Wherever a method is named below, the value is a machine-learned estimate of what it would give, not a calculation or measurement. Some random noise has been added.

Property: interfacial work of separation; system: the Ag (111)/Ni2Si (210) interface with 9.7e14 atoms/cm² of O (remark: this method has passed no lab check, and failed one on pairs that react); ML-r2SCAN+rVV10 value: 1.0 J/m^2.
Based on ML-DFT-r2SCAN, the interfacial work of separation for the interface between Sn (100) and β-gallia-structured Al2O3 (100) containing H at a coverage of 0.90 ML (remark: not checked against measurements) is estimated at 0.2 J/m^2.
This section concerns CuPd (110) in contact with Sr-terminated SrVO3 (001) across an interface containing a sheet density of 9.6e14 S atoms per cm² (remark: not checked against measurements), whose relaxed film-substrate work of separation in ML-DFT-r2SCAN is 0.84 J/m^2.
Question: For Pb (001) on WSi2 (110) with an amount of B equivalent to 1/3 ML where the two meet (remark: this method has passed no lab check, and failed one on pairs that react), what is the relaxed interfacial work of separation in ML-r2SCAN+rVV10? Answer: 1.48 J/m^2.
When Ni (111) on rock salt-structured TaN (001) with 3.1 S atoms per square nanometre between them (remark: not checked against measurements) is treated with ML-DFT-r2SCAN, the impurity-modified work of separation is about 1.95 J/m^2.
For reference, the ML-r2SCAN+rVV10 relaxed work of separation for Pt (001)/α-cristobalite-structured SiO2 (101) with 2/3 ML of O between film and substrate (remark: this method failed a lab check: a work of adhesion's change between two substrates) is 0.5 J/m^2.
In ML-r2SCAN+rVV10, the relaxed work of separation (cost per unit area of detaching the film, with the impurity on the more favourable face) associated with the NiAl (110)/CoSi2 (111) junction incorporating a sheet density of 9.2e14 S atoms per cm² (remark: this method has passed no lab check, and failed one on pairs that react) is 1.3 J/m^2.
Our ML-DFT-r2SCAN estimate of the work of separation after relaxation for the Au (111)/VB (101) stack with Cl at 0.33 monolayer coverage between the layers (remark: not checked against measurements) is 0.6 J/m^2.
The ML-DFT-r2SCAN value of the relaxed work of separation (impurity left on the energetically preferred surface) for Au (111) bonded to O-terminated PtCoO2 (0001) with H at 1/4 monolayer coverage in between (remark: not checked against measurements) is 0.04 J/m^2.
ML-r2SCAN+rVV10 work of adhesion (energy per area to part the interface into relaxed surfaces, leaving the impurity where the energy is lower) for an interface holding an amount of H equivalent to 0.17 ML between CuAu (101) and YB6 (111) (remark: this method has passed no lab check, and failed one on pairs that react): 1.8 J/m^2.
According to ML-DFT-r2SCAN, the relaxed separation energy per unit area for an interface holding N impurities at 6.0e14 cm⁻² between Tl (0001) and TiC (001) (remark: not checked against measurements) equals about 0.8 J/m^2.
The relaxed adhesion energy (work per area to split the interface, minimized over which surface keeps the impurity) for the Pt (111)/La2O3 (0001) junction incorporating 9.6 atoms of B per square nanometre (remark: not checked against measurements), according to ML-DFT-r2SCAN, is about 2.1 J/m^2.
The value we adopt for the ML-r2SCAN+rVV10 work of separation after relaxation of Na (110) deposited over 9.9 C atoms per square nanometre on TiO2-terminated SrTiO3 (001) (remark: this method failed a lab check: a work of adhesion's change between two substrates) is 0.43 J/m^2.
We consider a layer of Ru (0001) on a substrate of MoO2 (-101) with 9.9e14 Zr atoms per square centimetre sandwiched between them (remark: this method has passed no lab check, and failed one on pairs that react), for which the ML-r2SCAN+rVV10 relaxed separation work (lower of the values for leaving the impurity on the film or on the substrate) is 3.98 J/m^2.
ML-r2SCAN+rVV10 | the Sb (0001)/Nb-terminated NbB2 (0001) interface with Cl at 1.71 monolayer coverage (remark: this method has passed no lab check, and failed one on pairs that react) | work of adhesion (energy per area to part the interface into relaxed surfaces, leaving the impurity where the energy is lower) | about 0.46 J/m^2
